ML estimates for materials that may not exist (not first-principles results):

| Formula | Theory | Result |
|---|---|---|
| Sb$_{2}$S$_{3}$(101) (Pnma)/Ga$_{2}$O$_{3}$(0001) (R$\bar{3}$c) heterojunction | ML-r2SCAN+rVV10 with HSE06 band edges | barrier height for electrons going from Ga$_{2}$O$_{3}$ to Sb$_{2}$S$_{3}$ -1.57 eV |
| MgS(100) (Fm$\bar{3}$m)/Ca$_{3}$BiN(110) (Pm$\bar{3}$m) heterojunction | ML-r2SCAN+rVV10 with HSE06 band edges | barrier height for electrons going from Ca$_{3}$BiN to MgS -0.20 eV |